Rough figures, taken from calculations and perturbed at random

According to approximate HSE, the silicon vacancy adjacent to a phosphorus-for-silicon substitution in low quartz (SiO2) (remark: P_Si–v_Si(-1) has rearranged away from the named sites; the host may rearrange around P_Si–v_Si(-1); P_Si–v_Si(-3) may not be converged) has a trap level E_t − E_v (−/3−) of 4.96 eV.